Estimates, from a fitted model

Columns: ML-estimated optical refractive index; ML-estimated band gap [electronvolts]
K$_2$Mg(SiO$_3$)$_2$, 1.6, 7.18
CsCrS2, 2.5, 1.65
HfS$_3$O$_8$, 1.8, 4.87
KSb$_2$F$_9$, 1.5, 4.63
Rb$_3$MoO$_8$ (I-42m, No. 121), 1.7, 3.16
LaLu$_3$Cu$_2$O$_8$, 2.3, 1.77
Cd$_{0.64}$Mg$_{0.36}$O, 2.1, 3.15
Sc$_3$SbCl$_2$F$_{12}$, 1.5, 4.94
La$_{0.25}$Er$_{0.75}$CN$_2$F, 2.0, 4.10
TeS$_2$O$_9$, 1.7, 3.79
KCr$_2$CoF$_6$ (Fm-3m, No. 225), 1.6, 3.41
Mg$_3$CO$_4$F$_2$, 1.5, 7.35
chalcopyrite magnesium germanium phosphide, 3.0, 2.08
Ba$_3$HoCd$_6$Sb$_7$, 4.1, 0.26
CsSn2As3O12, 1.7, 3.84
RbTiNbO$_5$ (Pna2$_1$, No. 33), 2.1, 3.27
Cs$_2$Ba$_2$S$_3$O$_{12}$, 1.6, 7.28
Ag6S2IO8F, 1.9, 2.86
Ag2SeS4, 2.7, 2.00
Gd$_2$Te$_3$MoO$_{12}$ (Pnma, No. 62), 2.1, 3.29
H$_6$O$_9$Sn$_2$W, 1.9, 3.86
Li$_3$FeC$_6$O$_6$, 1.7, 3.17
ScAgSe$_2$, 3.2, 1.35
CdC$_2$Br$_{10}$, 1.9, 3.71
ZnGaSiO$_4$(OH), 1.7, 5.49
Sm$_2$CoH$_4$Br$_3$N$_3$, 2.0, 2.66
RbY(TeO$_4$)$_2$, 1.8, 3.13
Rb$_2$Te$_2$S$_3$O$_{12}$, 1.8, 3.85
K$_{10}$W$_3$C$_4$O$_{20}$, 1.7, 4.08
CsZn₄B₂As₅, 3.1, 1.46
BaDy$_2$CdO$_5$ (P4/mbm, No. 127), 2.1, 3.93
thallium(I) hydroxide, 2.2, 2.74